Surrogate-model predictions:

We ran ML-r2SCAN meta-GGA on Am2Mg2SiO7 (P-421m) (at 300 K) and found that its off-diagonal contribution to lattice thermal conductivity in percent is 10.9.
We ran ML-r2SCAN meta-GGA on tetragonal lithium tetrafluoroaluminate (I4₁/a, no. 88) (at 300 K) and found that its off-diagonal contribution to lattice thermal conductivity in percent is 15.9.
When monoclinic YZrN₃ (C2/m, no. 12) (at 300 K) is calculated with ML-r2SCAN meta-GGA, the off-diagonal contribution to lattice thermal conductivity in percent is 2.4.
When tetragonal BaCaTe₂ (P4/mmm, no. 123) (at 300 K) is calculated with ML-r²SCAN+rVV10, the off-diagonal contribution to lattice thermal conductivity in percent is 2.9.